Machine-learning estimates, not calculations

Cmcm YSi(001) on P63/mmc Tc(10-11) | ML-estimated r2SCAN+rVV10 | work of separation 3.41 J/m²
Rh (111) [Fm-3m] grown on CdS (10-10) [P63mc] | ML-estimated r2SCAN+rVV10 (remark: this method failed a lab check: work of separation) | work of separation 1.74 J/m²
Fm-3m KCl(100) on P4/nmm BiOI(001) | ML-estimated r2SCAN+rVV10 | work of separation 0.18 J/m²
Pd4Se (001) [P-421c] grown on YPt2 (100) [Fd-3m] | ML-estimated r2SCAN+rVV10 | work of separation 4.36 J/m²
GaN (10-10) [P63mc] grown on PbSb2O6 (11-20) [P-31m] | ML-estimated r2SCAN+rVV10 | work of separation 2.1 J/m²
Fm-3m LaH2(111) on Fd-3m LaPt2(111) | ML-estimated r2SCAN+rVV10 | work of separation 1.78 J/m²
V3Sb (111) [Pm-3n] grown on InN (0001)A [P63mc] | ML-estimated r2SCAN+rVV10 (remark: this method failed a lab check: work of separation) | work of separation 4.16 J/m²
Cmcm Pd3S(111) on Fm-3m LaS(100) | ML-estimated r2SCAN+rVV10 | work of separation 2.38 J/m²
YPd3 (110) [Pm-3m] grown on Cr2AlC (10-10) [P63/mmc] | ML-estimated r2SCAN+rVV10 | work of separation 2.59 J/m²
IrGe (001) [Pnma] grown on Cu2HgSiTe4 (110) [I-42m] | ML-estimated r2SCAN+rVV10 (remark: this method failed a lab check: work of separation) | work of separation 1.29 J/m²
R-3c Ni3C(11-23) on P63/mmc Mg(0001) | ML-estimated r2SCAN+rVV10 | work of separation 2.88 J/m²
RuAl (110) [Pm-3m] grown on NiS (02-21) [R3m] | ML-estimated r2SCAN+rVV10 | work of separation 2.79 J/m²
Fm-3m NbN(100) on C2/c Li3TaO4(001) | ML-estimated r2SCAN+rVV10 (remark: this method failed a lab check: work of separation) | work of separation 2.44 J/m²
V6Si5 (011) [Ibam] grown on Sn (101) [I41/amd] | ML-estimated r2SCAN+rVV10 | work of separation 2.08 J/m²
Ti2N (110) [P42/mnm] grown on LaCd (110) [Pm-3m] | ML-estimated r2SCAN+rVV10 | work of separation 2.15 J/m²
C2/m Nb6C5(11-1) on Fd-3m La2Zr2O7(110) | ML-estimated r2SCAN+rVV10 (remark: this method failed a lab check: work of separation) | work of separation 1.3 J/m²